# Learned estimates of DFT results for possibly hypothetical materials

Calculations on a neutral N vacancy in YSc2AlN (space group P4/mmm) (N-rich) with ML-r²SCAN yield an energy of formation of 4.84 eV.
Calculations on a neutral Bi vacancy in CaAlBi (space group F-43m) (Bi-rich growth conditions) with ML-r²SCAN+rVV10 yield an energy of formation of 2.45 eV.
Calculations on a neutral O vacancy in Tl4O(CO3) (space group P2_1/m) (O-rich growth conditions) with ML-r²SCAN yield an energy of formation of 3.23 eV.
With ML-r²SCAN+rVV10, we obtain for a neutral S vacancy in As2TeS2 (space group P2_1/c) (S-rich growth conditions) an energy of formation of 1.18 eV.